Estimated by a model fitted to DFT

monoclinic hafnium dioxide, oxygen–lithium defect pair (O$_\text{Hf}$–Li$_\text{i}$) by ML-HSE06 hybrid DFT => E$_{bind}$ ((O$_\text{Hf}$–Li$_\text{i}$)$^{3+}$ formed from O$_\text{Hf}^{2+}$ + Li$_\text{i}^{1+}$, positive if bound) 0.67 eV